Properties predicted by machine learning for possibly hypothetical materials (not calculations):

With ML-r²SCAN+rVV10, we obtain for amorphous Si9Ge10S72Se9 (remark: a learned potential made the glass) an energy of formation of -0.2 eV per atom.

With ML-DFT (r2SCAN), we obtain for Ba5LaAlHf3Ge2O18 (C2) a high-frequency relative permittivity of 4.2.